Values estimated by a neural network for materials that may not exist

[ML-r²SCAN+rVV10] magnesium hafnium strontium oxynitride glass (Mg0.59Hf0.31Sr0.1O1.196N0.076) (remark: a learned potential made the glass): elastic modulus (E) = 121 GPa
[ML-r²SCAN with HSE06 band edges] MgMoO4·H2O (space group P-1), V on Mg's site, in the growth that favours it most (remark: further charges may be stable): E_form (E_F at midgap) = 0.3 eV
[ML-r2SCAN] Ga7Nb2Ru3Ta3V3 (space group Imm2): formation energy from the elements = -0.4 eV atom⁻¹
[ML-HSE06 + spin-orbit coupling] junction between ZnS1−xTex (x = 0.5625) and In0.0625Al0.25Ga0.6875As0.75P0.25, coherently strained to (001)-oriented In0.4375Ga0.5625As (remark: this method failed a lab check): conduction band lineup (In0.0625Al0.25Ga0.6875As0.75P0.25 measured from ZnS0.4375Te0.5625) = -0.3 eV
[an ML model of the study of a defect (r²SCAN, against HSE06's band edges)] BiFe3O6 (space group I-4), Fe-site Mn (Mn_Fe) (remark: further charges may be stable): defect formation energy at mid-gap under the most favorable growth conditions = 0.6 eV
[ML-RPBE] Hg2MgTe3 (space group Cmc21), (100) surface: H adsorption energy (RPBE) = 1.4 eV
[ML-r2SCAN] BInO5Ti (space group Pnma): static relative permittivity = 15
[an ML model of a dielectric-dependent hybrid + spin-orbit coupling] junction between CaHfO3 and BaxSr1−xZrO3 (x = 0.5), coherently strained to (001)-oriented NaSbO3 (remark: this method failed a lab check): conduction band lineup (Ba0.5Sr0.5ZrO3 measured from CaHfO3) = -1.3 eV
[ML-r2SCAN] ZrGe11N16 (space group Pm): static relative permittivity = 11
[ML-r2SCAN] Sr2BN2Br (space group R-3m): static relative permittivity = 7
[ML-r²SCAN+rVV10] Ag3AsSe4 (space group Pmn2_1), neutral vacancy on the Ag sublattice (V_Ag), μ_Ag at the Ag-rich limit: defect formation energy = 0.5 eV
[ML-PBEsol] (11-22)-oriented ordered AlSbSe0.5S1.5 surface (space group P6_3/mcm): vacuum work function = 4.9 eV